Rough figures, taken from calculations and perturbed at random.

With approximate r²SCAN, the E(solute at interface) − E(solute in bulk Al0.25Ga0.75As) for P replacing As at the interface between Al0.25Ga0.75As and the GaAs(001) substrate (1.56×10¹⁴ atoms/cm²) is about -0.02 eV.
For a substitutional Sn impurity (Ge or Si site) at the Si0.5Ge0.5-on-Si(110) interface (1.19×10¹⁴ atoms/cm²) (remark: the alloy is an ordered stand-in), the E(impurity at interface) − E(impurity in bulk Si) at the approximate HSE level of theory is about 0.0 eV.
Within the approximate HSE approximation, the E(solute at interface) − E(solute in bulk Si0.5Ge0.5) for a substitutional Se impurity (Ge or Si site) at the Si0.5Ge0.5-on-Si(110) interface (1.19×10¹⁴ atoms/cm²) (remark: the alloy is an ordered stand-in) takes the value about -0.1 eV.
[approximate r²SCAN] The E(solute at interface) − E(solute in bulk Si0.75Ge0.25) for the lithium interstitial defect at the interface formed by Si0.75Ge0.25 on the (110) face of silicon (1.19×10¹⁴ atoms/cm²) (remark: the alloy is an ordered stand-in) is about 0.0 eV.
According to approximate r²SCAN, the E(solute at interface) − E(solute in bulk Si0.75Ge0.25) for a substitutional Sn impurity (Ge or Si site) at the Si0.75Ge0.25-on-Si(001) interface (0.42×10¹⁴ atoms/cm²) (remark: the alloy is an ordered stand-in) equals about 0.0 eV.
If you need the E(solute at interface) − E(solute in bulk GaAs) for the copper interstitial defect at the interface formed by GaAs on the (110) face of germanium (1.46×10¹⁴ atoms/cm²) (remark: another sort of site lies lower), approximate HSE gives -0.1 eV.
Modelling Sn in place of Ge or Si at the interface of Si0.5Ge0.5 on Si(110) (1.19×10¹⁴ per cm²) (remark: the alloy is an ordered stand-in) with approximate r²SCAN, one finds that the E(solute at interface) − E(solute in bulk Si0.5Ge0.5) is about -0.01 eV.
For the E(impurity at interface) − E(impurity in bulk Ge) of the oxygen interstitial defect at the interface formed by GaAs on the (110) face of germanium (1.46×10¹⁴ atoms/cm²), approximate HSE yields -0.2 eV.
